# Surrogate-model predictions for real and hypothetical materials

Formula, Space group, Theory, Remark, Result
NiPtAl2Si2, "P-4m2, No. 115", ML-DFT (r2SCAN), -, predicted band gap 0.00 eV
IrSn2/Si(111), -, ML-r2SCAN with HSE06 band edges, this method failed a lab check, electron barrier 0.69 eV